Rough figures, taken from calculations and perturbed at random

| Compound | Symmetry | Case | Theory | Remark | Result |
|---|---|---|---|---|---|
| wurtzite GaN | - | vacant N site with S on the N sublattice as its nearest neighbour | approximate HSE06 | - | association energy for S_N(+1) + v_N(0) → S_N–v_N(+1) 0.5 eV |
| α-Al2O3 | R-3c | La on Al's site next to Y on Al's site | approximate HSE06 | - | energy released by the reaction La_Al(0) + Y_Al(0) + e⁻ → La_Al–Y_Al(-1) 0.3 eV |
| m-ZrO2 | - | nearest-neighbor pair of a H_i interstitial and a Nb_Zr substitution | approximate HSE06 | - | fixed-charge binding energy for Nb_Zr(+1) + H_i(+1) → Nb_Zr–H_i(+2) -0.19 eV |
| α-quartz SiO2 | - | Mg at a site normally held by Si adjacent to an interstitial Cu atom | approximate HSE06 | Mg_Si–Cu_i(0) can rearrange into a lower defect; Mg_Si–Cu_i can rearrange into a lower defect | binding energy (positive if they attract) (Mg_Si(-1) + Cu_i(+1) → Mg_Si–Cu_i(0)) 3.98 eV |
| monoclinic HfO2 | - | Ca occupying one Hf site paired with Si occupying one Hf site at nearest-neighbour distance | approximate HSE06 | the host may rearrange around Ca_Hf–Si_Hf(+1); a lower state of Ca_Hf–Si_Hf(+1) may be missing; the host may rearrange around Ca_Hf(0) | binding energy of the +1 complex 1.56 eV |
| alpha-quartz GeO2 | P3121 | Hf substituting for Ge directly beside a vacancy on the O sublattice | approximate HSE06 | - | binding energy (positive if they attract) (Hf_Ge(0) + v_O(+2) → Hf_Ge–v_O(+2)) 1.34 eV |
| 4H-SiC | - | nearest-neighbor pair of interstitial H and interstitial C | approximate HSE06 | - | binding energy (positive if they attract) (Fermi level at the conduction band's bottom) 1.28 eV |
| c-BN | - | nearest-neighbour pair of the O-on-N substitution and C at a site normally held by N | approximate HSE06 | - | binding energy of the complex formed via C_N(-1) + O_N(+1) → C_N–O_N(0) 1.06 eV |
| Hf0.5Zr0.5O2 in hafnia's polar orthorhombic form, with Hf and Zr in alternate (001) planes | - | nearest-neighbor pair of scandium replacing a hafnium atom and aluminum at a zirconium site | approximate HSE06 | Al_Zr–Sc_Hf can rearrange into a lower defect | binding energy when E_F lies at mid-gap 0.19 eV |
| β-Ga2O3 | - | one Sn atom in place of a host Ga atom and a single Ti atom replacing Ga side by side | approximate HSE06 | - | fixed-charge binding energy (q = +1) -0.07 eV |
| bixbyite In2O3 | Ia-3 | Al_In-N_O complex | approximate HSE06 | - | binding energy (positive if they attract) (Al_In(0) + N_O(+2) → Al_In–N_O(+2)) 0.63 eV |
| diamond cubic Si | Fd-3m | Zn on Si's site next to interstitial Li | approximate HSE06 | - | defect-pair binding energy for Zn_Si(-2) + Li_i(+1) → Zn_Si–Li_i(-1) 1.29 eV |